Rough figures, taken from calculations and perturbed at random

Within approximate HSE06, a complex of an O monovacancy and Ti incorporated on the Zr sublattice in monoclinic zirconia (P21/c, No. 14) is found to have a binding energy Eb (Ti_Zr⁺¹ + V_O⁺² -> (Ti_Zr-V_O)⁺³, positive = bound) of 0.09 eV.
A complex of Hf incorporated on the La sublattice and F incorporated on the O sublattice in hexagonal lanthanum oxide (P-3m1, No. 164) was studied in approximate HSE06, where its double donor level (+1/+2) above Ev equals 4.82 eV.
A complex of a Si monovacancy and Ge incorporated on the Si sublattice in 4H-silicon carbide (P63mc, No. 186) was studied in approximate HSE06 (remark: Ge_Si–v_Si can rearrange into a lower defect), where its double acceptor level (−2/−1) above Ev equals 2.5 eV.
Within approximate HSE06, a complex of a N monovacancy and Hf incorporated on the Al sublattice in wurtzite aluminum nitride (P63mc, No. 186) is found to have a binding energy Eb (Hf_Al⁺¹ + V_N⁺² -> (Hf_Al-V_N)⁺³, positive = bound) of -1.29 eV.
Within approximate HSE06, Ag_i diffusion in hexagonal silicon nitride (P63/m, No. 176) (β-phase, q = +1) is found to have a migration energy along [0 0 1] of 0.34 eV.
A complex of substitutional Sn and substitutional As in cubic carbon (Fd-3m, No. 227) was studied in approximate HSE06 (remark: As_C–Sn_C(0) may not be converged; As_C–Sn_C(-1) may not be converged; at or just beyond a band edge in HSE06), where its acceptor level (−1/0) below Ec equals 0.24 eV.
A complex of a F interstitial defect and As incorporated on the N sublattice in wurtzite gallium nitride (P63mc, No. 186) was studied in approximate HSE06 (remark: the host may rearrange around As_N–F_i(+1); As_N–F_i can rearrange into a lower defect), where its transition level (−1/+1) above Ev equals 1.27 eV.
Within approximate HSE06, a vacancy of O next to a vacancy of O in HfO2 (Pca21) is found to have a binding energy Eb (Fermi level at the host's own trapped hole's level, positive = bound) of -0.41 eV.
A complex of N incorporated on the O sublattice and Hf incorporated on the Si sublattice in low quartz (silica) was studied in approximate HSE06, where its binding energy Eb (Hf_Si⁰ + N_O⁺¹ -> (Hf_Si-N_O)⁺¹, positive = bound) equals -0.1 eV.
Zn on Ga's site next to Zn on Ga's site in zinc-blende GaP (F-43m) was studied in approximate HSE06, where its binding energy Eb (Zn_Ga⁻¹ + Zn_Ga⁻¹ + h⁺ -> (Zn_Ga-Zn_Ga)⁻¹, positive = bound) equals -0.07 eV.
Hf on Al's site next to Mg on Al's site in theta-Al2O3 (C2/m) was studied in approximate HSE06, where its acceptor level (−1/0) above Ev equals 6.3 eV.
Within approximate r²SCAN, Li migration by the interstitial mechanism in TiO2 (P42/mnm) (rutile, charge +1) (remark: The lowest form's or the saddle's largest moves, in the smaller cell and then in HSE06, add up to over 0.8 Å, so HSE06's value is less sure) is found to have a migration energy along [0 0 1] of 0.44 eV.